# Values estimated by a neural network (not calculations)

We ran ML-r2SCAN on Bi3LiAs4H8O12 in P-6 and found that its static permittivity is 12.5.
When MoCdSeO6 in P21212 is calculated with ML-r²SCAN+D4, the static permittivity is 13.6.
When VMnNaF6 in P321 is calculated with ML-r²SCAN+U, with PBEsol+U's ε∞, the static permittivity is 6.8.
We ran ML-HSEsol on Be4HgTe5 in I-4 and found that its static permittivity is 9.7.
When Hg3Ca3IBr11 in P-31m is calculated with ML-r²SCAN and r²SCAN+rVV10, the static permittivity is 8.2.
When Fe2Ba3O5 in Immm is calculated with ML-r²SCAN+U and HSE06, the static permittivity is 17.2.
When K2CaV4O12 in P4/nbm is calculated with ML-r2SCAN, the static permittivity is 7.9.
When V2MnRaO8 in C2/m is calculated with ML-r²SCAN+U and HSE06, the static permittivity is 11.7.
We ran ML-r2SCAN on CdCu2GeTe2S2 in Pmn21 and found that its static permittivity is 12.9.
When La2CaO4 in I-42d is calculated with ML-r2SCAN, the static permittivity is 34.1.
When BaMo2O16P4 in P21/c is calculated with ML-r²SCAN+U and HSE06, the static permittivity is 8.7.
When C28H26N4O4 in P-1 is calculated with ML-r2SCAN, the static permittivity is 4.18.
We ran ML-r²SCAN+D4 on Bi2GaBO6 in P-62m and found that its static permittivity is 36.4.
When Sr2OCl2 in Ibam is calculated with ML-r²SCAN and r²SCAN+rVV10, the static permittivity is 8.5.
We ran ML-r2SCAN on CsSb3F10 in P63 and found that its static permittivity is 10.1.
We ran ML-r2SCAN on C6H4CuN5 in P-1 and found that its static permittivity is 4.57.
We ran ML-r2SCAN on Zn6BeMgBa3O11 in P-3m1 and found that its static permittivity is 14.4.
When IrNiHg3O6 in R-3c is calculated with ML-PBEsol+U, the static permittivity is 14.1.
We ran ML-r2SCAN on InO in P21/m and found that its static permittivity is 11.1.
When KOH·H2O in Cmc21 is calculated with ML-r2SCAN, the static permittivity is 6.14.
We ran ML-r2SCAN on InCa3TlTe4 in P-3m1 and found that its static permittivity is 20.5.
We ran ML-PBEsol+U on PtV2Cl4 in Fd-3m and found that its static permittivity is 7.7.
When MgCl2·6H2O in P321 is calculated with ML-r²SCAN and r²SCAN+rVV10, the static permittivity is 5.58.
We ran ML-r²SCAN and r²SCAN+rVV10 on MoW3O6S2 in P3m1 and found that its static permittivity is 11.0.